Machine-learning estimates, not calculations

We ran estimated r2SCAN+rVV10 on Hf(0001) on Y-ended YB2(0001) (aluminium diboride structure) (remark: this method has passed no lab check, and failed one on pairs that react) and found that its work of separation is 2.59 J/m². We ran estimated r2SCAN+rVV10 on the ScAl3(110)/NbAs(103) interface and found that its work of separation is 2.16 J/m². When Sn(100) on CaCO3(10−14) (calcite structure) is calculated with estimated r2SCAN+rVV10 (remark: this method failed a lab check: a work of adhesion's change between two substrates), the work of separation is 0.35 J/m². When Fm-3m MgO(100) on R3c BaB2O4(11-20) is calculated with estimated r2SCAN+rVV10, the work of separation is 0.8 J/m². When the Zr5Al3C(0001)/CoAl(110) interface is calculated with estimated r2SCAN+rVV10, the work of separation is 3.63 J/m². We ran estimated r2SCAN+rVV10 on the NbRh3(110)/YCrO3(100) interface (remark: this method failed a lab check: work of separation) and found that its work of separation is 2.92 J/m². We ran estimated r2SCAN+rVV10 on the V3B4(112)/PdTe2(0001) interface and found that its work of separation is 1.83 J/m². We ran estimated r2SCAN+rVV10 on C2/c BiO2(100) on Pnma BeAl2O4(101) and found that its work of separation is 1.14 J/m². We ran estimated r2SCAN+rVV10 on the Ni(100)/RhSi(100) interface and found that its work of separation is 4.6 J/m². When Fm-3m Pd(100) on I-42d AgAlTe2(110) is calculated with estimated r2SCAN+rVV10 (remark: this method failed a lab check: work of separation), the work of separation is 2.2 J/m². When the Be(0001)/TiB2(0001) interface is calculated with estimated r2SCAN+rVV10, the work of separation is 4.62 J/m². We ran estimated r2SCAN+rVV10 on P42/nmc ZrO2(100) on Ia-3 Tm2O3(110) and found that its work of separation is 2.97 J/m².